# A fitted model's guesses for known or invented materials

Compound  Symmetry  Theory  Bulk modulus [GPa]
Zn2Si5O12  C2  ML-DFT-r2SCAN  41